# Estimates from a network trained on simulations for real and hypothetical materials (not simulated directly)

## ThSi (space group F-43m), (110) surface
an ML model of the study of adsorption in HSE06+D4 (starting from r²SCAN's structures) results
energy change on fluorine adsorption using the HSE06 hybrid functional with Grimme's D4 dispersion: -2.24 eV

## Ca2Pt5Si2 (space group P4/mmm), (001) surface
ML-r2SCAN meta-GGA results
r2SCAN-calculated carbon adsorption energy ΔE_C: 2.98 eV

## V6GaAs (space group Pm-3), (100) surface
ML-BEEF-vdW, on RPBE's structures results
H adsorption energy (BEEF-vdW): -0.86 eV

## Ta2Li2C3 (space group R-3), (2-1-13) surface
ML-RPBE results
hydrogen adsorption energy calculated with the RPBE functional: -0.66 eV